Values estimated by a neural network for known or invented materials

[ML-HSE06 with spin–orbit coupling] interface of AlxGa1−xAs (x = 0.625) with Al0.375Ga0.625As0.5P0.5 (substrate: AlAs(001)) (remark: this method failed a lab check): valence band lineup (Al0.625Ga0.375As measured from Al0.375Ga0.625As0.5P0.5) = 0.00 eV
[ML-r2SCAN+U] IrC7O16 (Cmmm): estimated band gap E_g = 0.55 eV
[ML-r2SCAN] Fe0.52Co0.12Ta0.07B0.29 metallic glass (remark: a learned potential made the glass): mass density = 8.48 g/cm3
[ML-r2SCAN] HfSc7Si4Ge12 (Pmc21): bare plasma frequency ω_pl = 3.45 eV
[an ML model of a learned potential] a-Ge0.25Sb0.36Se0.39: mass density = 5.21 g/cm3
[ML-r2SCAN] Li7Ca7FeCo (I4/m): shear elastic modulus = 8.8 GPa
[ML-HSE06] lead aluminum niobium oxide Pb2AlNbO6 (Fm-3m): ε_inf = 5.83
[ML-r2SCAN with HSE06 band edges] zinc zirconium nitride ZnZrN2 (P3m1), Zn(N) defect (remark: further charges may be stable): (-/0) acceptor level above the valence band = 2.30 eV